ML-r²SCAN+rVV10 predicts that a film of AuI (001) [P4$_2$/ncm] on PdHg (110) [P4/mmm] (remark: this method failed a lab check) has a work of separation of 0.47 J/m^2. ML-r²SCAN gives MoTe$_4$Y$_4$ in I4/m, no. 87 a modulus of elasticity in shear of 30.3 GPa. ML-r²SCAN+rVV10 with HSE06 band edges gives a Pd (110) contact to monolayer antimonene (remark: this method failed a lab check) a barrier height Φ$_{Bn}$ of 1.03 eV. ML-r²SCAN with HSE06 band edges predicts that the Ga$_2$AsSb (110)/Zr$_3$Si$_2$ interface (remark: this method failed a lab check) has a barrier height Φ$_{Bn}$ of 0.09 eV. ML-G0W0 with spin-orbit coupling predicts that Hg$_3$S$_2$Se in P3m1, no. 156 has a predicted band gap E$_g$ of 0.04 eV. ML-HSE06, on the structure from r²SCAN predicts that C$_6$NO$_{15}$P$_3$ in Cmcm, no. 63 has a clamped-ion dielectric permittivity ε(∞) of 2.32. ML-r²SCAN predicts that amorphous Mo89Te11 oxide (remark: a learned potential made the glass) has a static relative permittivity ε$_r$ of 15.3. ML-r²SCAN+U and HSE06 predicts that Ni$_{15}$O$_{32}$Si$_8$Zn in C2/m, no. 12 has an ε(0) of 8.3. ML-r²SCAN+rVV10 with HSE06 band edges gives a film of RbHoSe$_2$ (10-14) [R-3m] on HfS$_2$ (0001) [P-3m1] (remark: 4f levels left out) a valence band step from HfS$_2$ to RbHoSe$_2$ of 1.48 eV. ML-r²SCAN+rVV10 with HSE06 band edges gives a N atom occupying a Te lattice site in AlCuTe$_4$Zn$_2$ in I-42m, no. 121 (remark: further charges may be stable) a (0/−1) defect level above the top of the valence band of 0.04 eV. an ML model of the study of a defect (r²SCAN+rVV10, against HSE06's band edges) predicts that Mn in an interstitial position in AlIn$_7$Sb$_8$ in F-43m, no. 216 (remark: further charges may be stable) has an energy of formation of the defect with the Fermi energy at the gap centre, in the growth limit that favours it of 1.13 eV. ML-r²SCAN+rVV10 predicts that CuAu(101) on YTaO4(010) (M′-fergusonite structure) (remark: this method failed a lab check) has a work of separation of 0.58 J/m^2.